Neural-network predictions for real and hypothetical materials (not simulated directly):

When AuAl2 on GaSb(001) is calculated with ML-r2SCAN meta-GGA, the interface energy is 0.78 J m⁻².
We ran ML-r2SCAN meta-GGA on TiS deposited on 6H-SiC(0001) and found that its interface energy is 1.65 J m⁻².
When Sc3Si5 deposited on InP(001) is calculated with ML-r2SCAN meta-GGA, the interface energy is 0.12 J m⁻².
When V2B3 on AlGaAs2(110) is calculated with ML-r2SCAN meta-GGA, the interface energy is 1.85 J m⁻².
When W deposited on N-terminated diamond(111) is calculated with ML-r2SCAN meta-GGA, the interface energy is 4.43 J m⁻².
When K deposited on F-terminated diamond(110) is calculated with ML-r2SCAN meta-GGA, the interface energy is -4.87 J m⁻².
When Mo deposited on ZnO(0001) is calculated with ML-r2SCAN meta-GGA, the interface energy is -0.24 J m⁻².
We ran ML-r2SCAN meta-GGA on Sb deposited on ZnTe(110) and found that its interface energy is 0.58 J m⁻².
We ran ML-r2SCAN meta-GGA on Y on ZnO(000-1) and found that its interface energy is -7.10 J m⁻².
When MoIr3 deposited on AlN(0001) is calculated with ML-r2SCAN meta-GGA, the interface energy is 2.56 J m⁻².
We ran ML-r2SCAN meta-GGA on Ag3Sn deposited on CdZnTe2(110) and found that its interface energy is 0.54 J m⁻².
We ran ML-r2SCAN meta-GGA on Cd on AlAs(001) and found that its interface energy is 0.66 J m⁻².
We ran ML-r2SCAN meta-GGA on Lu5Si3 on α-Ga2O3(0001) and found that its interface energy is -5.56 J m⁻².
When Pd deposited on GaN(0001) is calculated with ML-r2SCAN meta-GGA, the interface energy is 0.17 J m⁻².
We ran ML-r2SCAN meta-GGA on HfZn2 deposited on Si(001) and found that its interface energy is 0.47 J m⁻².
We ran ML-r2SCAN meta-GGA on Ca on Ga2AsSb(110) and found that its interface energy is -2.99 J m⁻².